Surrogate-model predictions

alpha-quartz SiO2 (space group P3221), one C atom in an interstitial position next to a single O interstitial by ML-HSE06 → stabilization energy of the pair in C_i(0) + O_i(-1) → C_i–O_i(-1) 3.14 eV
AlN, As_Al with a neighbouring V_Al in the -1 charge state, wurtzite by estimated r2SCAN → migration energy 2.88 eV